Estimates for ideal, clean interfaces

Calculations on a film of YH2(111) [Fm-3m] on ScNiBi(110) [F-43m] with ML-estimated r²SCAN+rVV10 (remark: this method failed a lab check: work of separation) yield a work of separation W_sep of 1.56 J/m2. Calculations on a film of Mo3B2(100) [P4/mbm] on W(110) [Im-3m] with ML-estimated r²SCAN+rVV10 yield a work of separation W_sep of 5.55 J/m2. Calculations on a film of TiCoSb(110) [F-43m] on Bi2O2Se(103) [I4/mmm] with ML-estimated r²SCAN+rVV10 yield a work of separation W_sep of 1.78 J/m2. With ML-estimated r²SCAN+rVV10, we obtain for a film of FeNi3(111) [Pm-3m] on TaNi3(100) [Pmmn] a work of separation W_sep of 5.26 J/m2. Calculations on a film of MnPt(110) [P4/mmm] on NbAu2(10-11) [P6/mmm] with ML-estimated r²SCAN+rVV10 yield a work of separation W_sep of 3.57 J/m2. With ML-estimated r²SCAN+rVV10, we obtain for a film of TaN(10-10) [P-6m2] on YSi2(001) [I41/amd] a work of separation W_sep of 1.35 J/m2. With ML-estimated r²SCAN+rVV10, we obtain for a film of Cu(110) [Fm-3m] on Nb3Ge(110) [Pm-3n] a work of separation W_sep of 4 J/m2. Calculations on a film of RuAl(100) [Pm-3m] on V8N(110) [P42/mnm] with ML-estimated r²SCAN+rVV10 yield a work of separation W_sep of 7.16 J/m2. Calculations on Pm-3m ErMg(110) on I4/mmm HfH2(101) with ML-estimated r²SCAN+rVV10 yield a work of separation W_sep of 2.21 J/m2. Calculations on a film of NiSb2(110) [Pnnm] on SrTiO3(100) [Pm-3m] with ML-estimated r²SCAN+rVV10 (remark: this method failed a lab check: work of separation) yield a work of separation W_sep of 1.02 J/m2. Calculations on a film of NiB(111) [Cmcm] on CuAlS2(110) [I-42d] with ML-estimated r²SCAN+rVV10 (remark: this method failed a lab check: work of separation) yield a work of separation W_sep of 1.03 J/m2. With ML-estimated r²SCAN+rVV10, we obtain for a film of InS(100) [Pnnm] on ZnSnP2(110) [I-42d] a work of separation W_sep of 0.81 J/m2. Calculations on a film of ZrW2(110) [Fd-3m] on Ca2PI(0001) [R-3m] with ML-estimated r²SCAN+rVV10 (remark: this method failed a lab check: work of separation) yield a work of separation W_sep of 0.75 J/m2. Calculations on a film of SrHg(100) [Pm-3m] on LaAlO3(110) [Pm-3m] with ML-estimated r²SCAN+rVV10 (remark: this method failed a lab check: work of separation) yield a work of separation W_sep of 1.16 J/m2. Calculations on P6/mmm VB2(10-11) on P63/mmc PtSb(10-10) with ML-estimated r²SCAN+rVV10 yield a work of separation W_sep of 1.37 J/m2. With ML-estimated r²SCAN+rVV10, we obtain for Pm-3n Mo3Si(100) on Fm-3m Pd(100) a work of separation W_sep of 4.86 J/m2. Calculations on a film of Cu(111) [Fm-3m] on PbTe(100) [Fm-3m] with ML-estimated r²SCAN+rVV10 (remark: this method failed a lab check: work of separation) yield a work of separation W_sep of 1.35 J/m2. Calculations on a film of Nb(111) [Im-3m] on SiTe2(0001) [P-3m1] with ML-estimated r²SCAN+rVV10 yield a work of separation W_sep of 3.26 J/m2. Calculations on a film of Sr(111) on CaCO3(10−14) with ML-estimated r²SCAN+rVV10 (remark: this method failed a lab check: a work of adhesion's change between two substrates) yield a work of separation W_sep of 0.61 J/m2. With ML-estimated r²SCAN+rVV10, we obtain for a film of Y2BiO2(001) [I4/mmm] on LiF(100) [Fm-3m] (remark: this method failed a lab check: work of separation) a work of separation W_sep of 0.84 J/m2. Calculations on a film of NiSb(10-11) [P63/mmc] on Rb2S3(110) [Cmc21] with ML-estimated r²SCAN+rVV10 (remark: this method failed a lab check: work of separation) yield a work of separation W_sep of 0.92 J/m2. With ML-estimated r²SCAN+rVV10, we obtain for Cmcm ZrSi(010) on P63/mmc Dy(10-10) a work of separation W_sep of 2.69 J/m2. Calculations on a film of PtGeSe(010) [Pca21] on PbClF(001) [P4/nmm] with ML-estimated r²SCAN+rVV10 yield a work of separation W_sep of 0.46 J/m2. Calculations on P-6m2 NbN(10-11) on P63/mmc Ru(0001) with ML-estimated r²SCAN+rVV10 yield a work of separation W_sep of 4.35 J/m2.